1. LaF3 (Pm-3m): ML-r2SCAN infrared intensity IIR of the strongest IR-active phonon 1068 km/mol
2. CaVSi2 (R-3m): ML-r2SCAN density 3.30 g/cm^3
3. Ba3 Cd1 S4 Sr3 Te1 (Cc, #9): ML-r2SCAN+rVV10 phonon free energy Fph(600 K) -207 meV per atom
4. NbPd6Cu (P4/mmm): ML-r2SCAN elastic constant C12 158 GPa
5. Hf5Nb3Zn10Au2 (Cmmm): ML-r2SCAN Drude plasma energy (maximum over directions) 3.31 eV
6. Ir(001)/BaO(110): ML-r2SCAN+rVV10 (remark: this method failed a lab check) equilibrium contact angle 120 deg
7. RbYGeS4 (P21/m): ML-r2SCAN+rVV10 density of states effective mass of holes 2.23 m_e
8. ordered Pd₃Mg₀.₅Zn₀.₅ (P4/mmm, #123): ML-r2SCAN lowest plasma frequency ωp 5.65 eV
9. YBaAs2 (P4/nmm): ML-r2SCAN spectral width of the hyperbolic regime 0.855 eV
10. Bi1 F6 Sb1 (Pmn2₁, #31): ML-r2SCAN infrared intensity IIR of the strongest IR-active phonon 658 km/mol
11. C1 K1 Na1 S3 (P312, #149): ML-r2SCAN vibrational part of the static dielectric constant 3.20
12. C4H6AgN3 (Pc): ML-r2SCAN+rVV10 shifted to the HSE06 gap Abbe number 34.9
13. Al2 Ba1 Cd1 K2 P3 Sb1 (Pcca, #54): ML-r2SCAN + SOC SOC-induced conduction-band spin splitting 0.0 meV
14. As2 Ca1 Nb2 O11 (C2/c, #15): ML-r2SCAN shifted to the HSE06 gap predicted E_onset − Eg 0.188 eV
15. RbCeF4 (Pnma): ML-r2SCAN+U valence-band separation Ev1 − Ev2 within the VBM spin channel 0.000 eV
16. O12 Rb4 Sr1 U3 (Im3̄m, #229): ML-r2SCAN + SOC SOC-induced conduction-band spin splitting 0.0 meV
17. Ru2 Y8 Zn1 (C2/m, #12): ML-r2SCAN elastic constant C66 24.3 GPa
18. Sr2Na2TeSeF2 (P4mm): ML-r2SCAN maximum piezoelectric energy-harvesting figure of merit (FOM) 0.00 GPa
19. Au1 K2 Se1 (Cmcm, #63): ML-r2SCAN+rVV10 visible light transmission (VLT) through a 10 nm film 83.7 %
20. Al1 N1 O1 Ti1 Zr8 (R3m, #160): ML-r2SCAN (remark: probably metallic, and in good metals electrons carry most of the heat) κ_min 0.91 W/mK
21. Ca1 K1 N2 Zn1 (I4/mcm, #140): ML-r2SCAN cohesive energy of the solid 3.13 eV/atom
22. Si15 Zn1 (Pm3̄m, #221): ML-r2SCAN 450 nm reflectance 44.0 %
23. Cu6 Mg3 Ru7 Sc1 (P3̄m1, #164): ML-r2SCAN speed of longitudinal sound waves 5.40 km s⁻¹
24. Mo1 Se6 W2 (P6̄m2, #187), Ni replacing W, under the most favorable growth conditions for the defect: ML-r2SCAN+rVV10 with HSE06 band edges (remark: further charges may be stable) defect formation energy of the 0 charge state for EF at the valence band edge 2.40 eV